Estimated by a model fitted to DFT

{"formula": "cubic HfB12(111) on top of hexagonal BeO(10-10)", "xc": "surrogate r²SCAN+rVV10", "remark": "this method failed a lab check: work of separation", "separation work [J m-2]": 1.9}
{"formula": "δ-UO3(100) on top of cubic C(100)", "xc": "surrogate r²SCAN+rVV10", "separation work [J m-2]": 2.6}
{"formula": "RuAl(110) on O-ended PtCoO2(0001) (delafossite structure)", "xc": "surrogate r²SCAN+rVV10", "remark": "this method has passed no lab check, and failed one on pairs that react", "ideal work of separation (W_sep) [J m-2]": 3.6}
{"formula": "cubic MgPd(100) on top of antiperovskite Ti3InN(100)", "xc": "surrogate r²SCAN+rVV10", "separation work [J m-2]": 3.1}